ML-r²SCAN predicts that Ba2BeS3(112) surface (space group P-4m2) has an ionization potential of 4.36 eV.

ML-r²SCAN+rVV10 predicts that AgAl2O4(001) surface (space group P2_1/m) has an ionization potential of 5.59 eV.

ML-r²SCAN predicts that Sn2Mo3Se8(11-20) surface (space group P6_3mc) has an ionization potential of 4.99 eV.

ML-r²SCAN+rVV10 gives the (101) surface of Mg3ZnS4 (space group I-42m) an ionization potential of 6.50 eV.

ML-r²SCAN+rVV10 gives Li6Ge4Te5(510) surface (space group C2/m) an ionization potential of 4.49 eV.

ML-r²SCAN gives Rb2TiTe3(20-1) surface (space group C2/c) an ionization potential of 4.16 eV.

ML-r²SCAN predicts that AlNbO3(0001) surface (space group P-6m2) has an ionization potential of 4.77 eV.

ML-r²SCAN+rVV10 predicts that LaCaS3(10-2) surface (space group P2_1/c) has an ionization potential of 4.76 eV.